Machine-learning estimates, not calculations

Q: What does ML-predicted r2SCAN+rVV10 give for Pm-3n Cr3Si(100) on Pm-3m LaPd3(110)?
A: The separation work is 3.5 J/m2.

Q: What does ML-predicted r2SCAN+rVV10 give for Pm3̄m BaSnO₃(100) with a Pnma CoB(110) overlayer (remark: this method failed a lab check: work of separation)?
A: The separation work is 2.6 J/m2.

Q: What does ML-predicted r2SCAN+rVV10 give for P63/mmc Hf(10-11) on P63mc GaN(0001)A (remark: this method failed a lab check: work of separation)?
A: The separation work is 4.5 J/m2.

Q: What does ML-predicted r2SCAN+rVV10 give for P6₃mc AlN(101̄0) with a Pmmn Cu₃Al(001) overlayer (remark: this method failed a lab check: work of separation)?
A: The separation work is 2.3 J/m2.

Task: estimate the ML-predicted r2SCAN+rVV10 result for P4̄m2 Si₃Ge(210) [diamond structure (310)] with a C2/m TaAs₂(201̄) overlayer (remark: this method failed a lab check: work of separation).
Answer: separation work 1.8 J/m2

Task: estimate the ML-predicted r2SCAN+rVV10 result for Fm3̄m K₂S(111) with a Pm3̄n Cr₃Si(100) overlayer (remark: this method failed a lab check: work of separation).
Answer: separation work 0.9 J/m2

Task: estimate the ML-predicted r2SCAN+rVV10 result for Fm-3m LaH2(111) on Cmcm BaCu4S3(010) (remark: this method failed a lab check: work of separation).
Answer: separation work 1.1 J/m2

Task: estimate the ML-predicted r2SCAN+rVV10 result for Cmcm ScGe(010) with a Fm3̄m NiSi₂(111) overlayer.
Answer: separation work 2 J/m2

Q: What does ML-predicted r2SCAN+rVV10 give for R3̄m TlBiS₂(0001) with a Fm3̄m Au(100) overlayer (remark: this method failed a lab check: work of separation)?
A: The separation work is 0.7 J/m2.

Task: estimate the ML-predicted r2SCAN+rVV10 result for Cmcm YGe(010) with a P6₃/mcm Hf₅Si₃(101̄1) overlayer.
Answer: separation work 2.6 J/m2

Q: What does ML-predicted r2SCAN+rVV10 give for Fm-3m LaS(100) on P63/mmc Os(10-11)?
A: The separation work is 2.5 J/m2.

Q: What does ML-predicted r2SCAN+rVV10 give for P4/nmm Ta₂Se(001) with a P6̄m2 LiPd(0001) overlayer?
A: The separation work is 1.4 J/m2.